Estimated by a model fitted to DFT

At the ML-estimated HSE06 level, the Ca_W-Re_W complex in 2H-WSe2 (remark: shallow levels aren't counted) shows a thermodynamic -2/-3 level above the valence band of 1.44 eV.

At the surrogate r2SCAN level, Nb on the Y site paired with a Y vacancy [-1] in rhombohedral YOF shows an activation energy for migration of 3.44 eV.